These calculated values have been blurred a little, so none is exact.

The electron tunneling barrier that approximate r2SCAN with hybrid band edges assigns to an a-Sr$_{0.9}$Mg$_{0.1}$O/GaN gate stack (remark: a learned potential made the glass; this method failed a lab check: barrier for electrons) is 0.89 eV.
Turning to Ta(110) on TiO2-ended BaTiO3(001) (cubic perovskite structure), the approximate r2SCAN+rVV10 with HSE06 band edges Schottky barrier to the conduction band amounts to about 0.03 eV.
For the Schottky barrier to the conduction band for HfSn on InAlAs$_2$(001) (remark: this method failed its lab check), the approximate r2SCAN with HSE06 band edges value is 0.2 eV.
As for a ScPt$_3$(111)/trigonal SiO$_2$(10$\bar{1}$0) stack (remark: this method failed a lab check: a barrier's change between two metals on one substrate), the Schottky barrier to the conduction band with approximate r2SCAN+rVV10 with HSE06 band edges comes out at 3.52 eV.
Note on Al on N-terminated diamond(001) (remark: this method failed its lab check): Schottky barrier to the conduction band with approximate r2SCAN with HSE06 band edges is 3.13 eV.
The entry for TiC(100)/h-BN monolayer records the approximate r2SCAN+rVV10 with HSE06 band edges Schottky barrier to the conduction band as 3.1 eV.
Applied to a LaSn$_3$(100)/CdP$_2$(100) stack (remark: this method failed a lab check: a barrier's change between two metals on one substrate), approximate r2SCAN+rVV10 with HSE06 band edges gives the Schottky barrier to the conduction band as about 1.1 eV.
We report the approximate r2SCAN with hybrid band edges electron tunneling barrier for an a-Zr$_{0.6}$Sm$_{0.4}$O$_{1.8}$/4H-SiC gate stack (remark: a learned potential made the glass; this method failed a lab check: barrier for electrons; 4f levels left out) as 0.58 eV.
Result for a LuMg(100)/BaWO$_4$(001) stack (remark: this method failed a lab check: a barrier's change between two metals on one substrate), approximate r2SCAN+rVV10 with HSE06 band edges level, Schottky barrier to the conduction band: about 0.60 eV.
The short answer is that the approximate r2SCAN with HSE06 band edges Schottky barrier to the conduction band for YH2 on Ge(111) (remark: this method failed its lab check) is 0.52 eV.
Density functional theory with approximate r2SCAN+rVV10 with HSE06 band edges puts the Schottky barrier to the conduction band for monolayer MoSSe (S side down) on Rh(110) (remark: this method failed a lab check: a barrier's change between two contacts, against spectra) at 0.90 eV.
